Surrogate-model predictions

ML-estimated HSE06 run on monoclinic HfO2 (P21/c), complex of the O_i defect and a single Lu atom replacing Hf at nearest-neighbour separation finished: equilibrium binding energy at the host's own trapped hole's level = 0.55 eV
ML-estimated HSE06 run on ZB GaAs, S_As-Na_i pair finished: charge-conserving binding energy for S_As(+1) + Na_i(+1) → S_As–Na_i(+2) = -0.42 eV
ML-HSE06 run on hexagonal La2O3, Cl_O substitutional defect paired with the F_i defect at nearest-neighbour distance finished: binding energy for Cl_O(+1) + F_i(-1) → Cl_O–F_i(0) = 0.58 eV
surrogate HSE run on 4H-SiC (P63mc, No. 186), Bi-on-Si substitution complexed with a vanadium-on-C substitution finished: pair binding energy for Fermi energy at mid-gap (positive means attraction) = 0.41 eV
ML-estimated HSE06 run on alpha-SnO (P4/nmm), B occupying one Sn site with substitutional C on the O site as its nearest neighbour finished: neutral binding energy = 0.76 eV
estimated HSE06 run on rock-salt MgO, nearest-neighbor pair of interstitial Mn and the Mg vacancy finished: energy gain upon v_Mg(-1) + Mn_i(+4) → v_Mg–Mn_i(+3) = 4.23 eV
estimated HSE06 run on InGaZnO4 (P2/m), complex of a Ga vacancy and a vacancy on the Zn site, an ordered alloy finished: binding energy (positive if they attract) (v_Ga(0) + v_Zn(-2) → v_Ga–v_Zn(-2)) = 0.61 eV
ML-estimated HSE06 run on rutile GeO2 (P42/mnm), In replacing a Ge atom paired with a H atom at an interstitial site finished: neutral-state association energy = 3.99 eV